BaSr15TiSn6O24 in Im-3m by ML-r2SCAN meta-GGA → r2SCAN high-frequency relative permittivity 4.8
ML α-In2Se3 (tetrahedral In down) in contact with Bi (01-12) by ML-r²SCAN+rVV10 with HSE06 band edges (remark: this method failed a lab check) → electron injection barrier 0.3 eV
CuZnBe2 in Fm-3m, (331)-oriented surface by ML-r2SCAN meta-GGA → work function Φ 4.7 eV
La2Sc2O5 in Imma, (101)-oriented surface by ML-r²SCAN+rVV10 → E_surf 1.3 J/m²
HgCoS2 in P-4m2 by ML-DFT (PBEsol) → B0 74 GPa
Mg3CdTe4 in Pnma by ML-r²SCAN+rVV10 → valence-band hole effective mass 1.1 m0
La2BCrO6 in P21/c, (010) surface by ML-r²SCAN+U → E_surf 1.3 J/m²
melt-quenched amorphous La–Si (57 at.% La and 43 at.% Si, mass density 2.558 g cm⁻³) by ML-r²SCAN+rVV10 (remark: a learned potential made the glass) → energy of formation ΔEf -0.4 eV/atom